# Neural-network predictions for materials that may not exist

compound & symmetry & case & method & result \\
\hline
orthorhombic LaMn₂AuPd₂O₁₂(041) surface & Cmce, orthorhombic & - & ML-DFT (r2SCAN) & H₂O adsorption energy using the regularized-restored SCAN (r²SCAN) functional -1.23 eV \\
tetragonal Cs₂Te₄S₉(110) surface & I-42d, tetragonal & - & ML-RPBE & DFT-RPBE adsorption energy E_ads of H 0.36 eV \\
orthorhombic Mg₂AsN₃(130) surface & Cmc2₁, orthorhombic & - & an ML model of the study of adsorption in HSE06 (starting from r²SCAN+rVV10's structures) & HSE06 ΔE_ads(S) -0.58 eV \\
Bi2Ge2Te5 & P-3m1 & (01-13) surface & ML-DFT (r2SCAN) & ΔE_O* (r2SCAN) 1.18 eV \\
monoclinic Ir₁₈SiSb₁₇(001) surface & Cm, monoclinic & - & ML-DFT (r2SCAN) & ΔE_O* (r2SCAN) 0.90 eV \\
cubic LaAu(100) surface & Fm-3m, cubic & - & ML-DFT (r2SCAN) & OOH adsorption energy using the regularized-restored SCAN (r²SCAN) functional 1.63 eV \\
NaCl-type LuN(100) surface & - & - & an ML model of the study of adsorption in HSE06 (starting from r²SCAN's structures) & HSE06 ΔE_ads(F) -0.38 eV \\
Li2CdSiTe2S2 & P-3m1 & (01-11) surface & an ML model of the study of adsorption in HSE06 (starting from r²SCAN+rVV10's structures) & adsorption energy E_ads of CO calculated with the HSE06 hybrid functional -0.33 eV \\
tetragonal FeNi₈(301) surface & I4/mmm, tetragonal & - & ML-DFT (r2SCAN) & ΔE_O* (r2SCAN) -0.19 eV \\
La2Pd4SnSb3 & Fmmm & (100) surface & ML-RPBE & DFT-RPBE adsorption energy E_ads of N 0.12 eV \\
hexagonal Ti₂AgZn₃(10-10) surface & P6₃/mmc, hexagonal & - & an ML model of the study of adsorption in HSE06+D4 (starting from r²SCAN+rVV10's structures) & adsorption energy of oxygen from HSE06 with the D4 dispersion correction -2.84 eV \\
Co8Fe7 & P-3m1 & (11-20) surface & ML-RPBE & DFT-RPBE adsorption energy E_ads of H -0.47 eV \\
monoclinic Ca₃IrZn₃(100) surface & C2/m, monoclinic & - & an ML model of the study of adsorption in HSE06 (starting from r²SCAN+rVV10's structures) & HSE06 ΔE_ads(H) -0.57 eV \\
monoclinic Zr₄Sc₄SnN₇(110) surface & Cm, monoclinic & - & an ML model of the study of adsorption in HSE06 (starting from r²SCAN's structures) & HSE06 ΔE_ads(H) -0.71 eV \\
hexagonal BaAuIn(11-21) surface & P-62m, hexagonal & - & ML-RPBE & DFT-RPBE adsorption energy E_ads of H -0.10 eV \\
orthorhombic Ni₃CoS₈(101) surface & Pmma, orthorhombic & - & ML-RPBE & DFT-RPBE adsorption energy E_ads of N 1.61 eV \\
rhombohedral Nb₄As₃Te₂(10-14) surface & R3m, rhombohedral & - & ML-RPBE & OH adsorption energy (RPBE) -0.94 eV \\
monoclinic GaAl₂Te₃(001) surface & C2/m, monoclinic & - & ML-DFT (r2SCAN) & ΔE_H* (r2SCAN) 1.41 eV \\
CaRh2P2 & I4/mmm & (118) surface & ML-RPBE & DFT-RPBE adsorption energy E_ads of H -0.06 eV \\
rhombohedral Ti₈C₃N₄(01-18) surface & R-3m, rhombohedral & - & an ML model of the study of adsorption in HSE06+D4 (starting from r²SCAN's structures) & adsorption energy of oxygen from HSE06 with the D4 dispersion correction -2.60 eV \\
tetragonal Sc₄In₁₀Ru₂RhAu₂(101) surface & I4mm, tetragonal & - & ML-RPBE & CO adsorption energy (RPBE) -1.81 eV \\
cubic Ni₇Ga(111) surface & Fm-3m, cubic & - & ML-RPBE & DFT-RPBE adsorption energy E_ads of H -0.55 eV \\
rhombohedral Y₂Cu₅Bi(11-20) surface & R-3m, rhombohedral & - & ML-RPBE & CO adsorption energy (RPBE) -1.20 eV \\
CeFe4Co & P-6m2 & (10-11) surface & an ML model of the study of adsorption in HSE06 (starting from r²SCAN's structures) & adsorption energy E_ads of H₂O calculated with the HSE06 hybrid functional -0.72 eV \\
CrPt2CdSb2 & I-42d & (102) surface & ML-DFT (r2SCAN) & CO adsorption energy using the regularized-restored SCAN (r²SCAN) functional -1.33 eV \\
cubic LaMgAgAu(100) surface & F-43m, cubic & - & ML-RPBE & DFT-RPBE adsorption energy E_ads of H -0.30 eV \\
cubic Sc₄Ga₂O(110) surface & Fd-3m, cubic & - & ML-RPBE & CH₃ adsorption energy (RPBE) -0.17 eV \\
Rb3As5Pd6 & P4/n & (111) surface & ML-RPBE & DFT-RPBE adsorption energy E_ads of H 0.00 eV \\
orthorhombic ordered Hf₀.₂Zr₀.₈N(010) surface & Immm, orthorhombic & - & ML-DFT (r2SCAN) & H₂O adsorption energy using the regularized-restored SCAN (r²SCAN) functional -0.96 eV \\
orthorhombic HfNiGe(210) surface & Pnma, orthorhombic & - & ML-DFT (r2SCAN) & ΔE_H* (r2SCAN) -0.86 eV \\
monoclinic Rh₃Sr₄(20-1) surface & C2/m, monoclinic & - & ML-RPBE & CO adsorption energy (RPBE) -2.06 eV \\
ZrRh2Au2 & Cmmm & (010) surface & ML-BEEF-vdW, on RPBE's structures & CO adsorption energy (BEEF-vdW) -0.52 eV \\